Please note that all values here are machine-learned estimates of the indicated method's results, not actual calculations or measurements. Some random noise has been added.

The binding energy (positive if they attract) (between neutral defects) that ML-HSE assigns to the sulfur-scandium pair (S_C–Sc_i) in 3C-SiC (F-43m, no. 216) is 0.38 eV.
The short answer is that the ML-HSE binding energy (positive if they attract) (between neutral defects) for the B_W–Mo_W complex in tungstenite (S2W) (P6_3/mmc) is 0.7 eV.
What does ML-HSE give for the binding energy (positive if they attract) (between neutral defects) of Ta_Ge–Ag_Ge in diamond-cubic germanium (Fd3̄m, no. 227)? about 1.44 eV.
Checked the ML-r²SCAN best-site segregation energy (interface minus semiconductor interior) for an interstitial C atom at the interface of Si(111) with an overlayer of Ir2Si (remark: an idealized interface) and got about -1.70 eV.
The binding energy of the complex (energy released on pairing) for neutral defects obtained with ML-HSE for Sc replacing Ge adjacent to Ca replacing Ge in zinc-blende Si0.5Ge0.5 (ordered alloy) is 2.1 eV.
Note that the ML-r²SCAN segregation energy (dopant energy at the best interface site minus that inside the semiconductor) for substitutional B at the boundary between Si(001) and a film of a-La0.8Si0.2O1.6 (remark: an idealized interface; a learned potential made the glass) is about -0.46 eV.
Applied to a complex of Mn in an interstitial position and an Au dopant on a Ge site in zinc-blende Si0.5Ge0.5 (alloy in an ordered configuration), ML-HSE gives the binding energy Eb (positive = bound) for neutral pair from neutral constituents as 2.00 eV.
Applied to Ge on the Si sublattice at the boundary between Si(110) and a film of YC2 (relaxed from COD 1532420) (remark: an idealized interface), ML-r²SCAN gives the interface segregation energy (referenced to the dopant inside the semiconductor, negative if the best interface site attracts it) as -0.49 eV.
Applied to the complex formed when one Hf atom in an interstitial position joins a vacancy decorated with three Sb on adjacent substitutional sites in germanium, ML-HSE gives the interstitial trapping energy (energy before capture minus energy after, neutral charge states throughout) as 2.0 eV.
For the pairing energy for neutral defects (isolated defects minus complex) of substitutional hydrogen on the oxygen site neighboring a manganese interstitial defect in sinoite (disilicon dinitride oxide), ML-HSE yields 3.72 eV.
For C occupying one Si site at the buried interface of YSn3-covered SiGe(001) (remark: an idealized interface), the ML-r²SCAN interfacial dopant segregation energy is -0.7 eV.
The entry for a nearest-neighbor Cr_i–Pt_i pair in Ge records the ML-HSE binding energy (positive if they attract) (between neutral defects) as 0.9 eV.
The short answer is that the ML-r2SCAN+rVV10 work of separation for an overlayer of Bi(0001) on B-terminated aluminium diboride-structured ZrB2(0001) with 13.3 atoms/nm² of O at the buried interface (remark: this method has passed no lab check, and failed one on pairs that react) is about 0.69 J m-2.
